Output of a DFT surrogate for materials that may not exist:

When melt-quenched amorphous Sb3Te4S3 is calculated with ML-r2SCAN+rVV10 (remark: a learned potential made the glass), the formation energy is -0.06 eV per atom.
When melt-quenched amorphous Hf–Si–Ti–O (16 at.% Hf, 12.7 at.% Si, 4.7 at.% Ti and 66.7 at.% O) is calculated with ML-r2SCAN+rVV10 (remark: a learned potential made the glass), the formation energy is -3.35 eV per atom.
We ran ML-r2SCAN+rVV10 on amorphous Ge17Sb5Te40Se38 (remark: a learned potential made the glass) and found that its formation energy is -0.05 eV per atom.
When melt-quenched amorphous Ta–Hf–Al–Si–O (15.1 at.% Ta, 9.1 at.% Hf, 3.8 at.% Al, 3.5 at.% Si and 68.6 at.% O) is calculated with ML-r2SCAN+rVV10 (remark: a learned potential made the glass), the formation energy is -3.22 eV per atom.
We ran ML-r2SCAN+rVV10 on amorphous In75Pb10Hf10Sn5 oxide (remark: a learned potential made the glass) and found that its formation energy is -2.03 eV per atom.
When a-TiWZr (atomic ratio Ti:W:Zr = 44:41:15) is calculated with ML-r²SCAN (remark: a learned potential made the glass), the formation energy is 0.21 eV per atom.
When amorphous Si62Nb24Mg7Y7 oxide is calculated with ML-r2SCAN+rVV10 (remark: a learned potential made the glass), the formation energy is -2.98 eV per atom.
We ran ML-r2SCAN+rVV10 on amorphous Ni59Hf41 oxide (remark: a learned potential made the glass) and found that its formation energy is -2.74 eV per atom.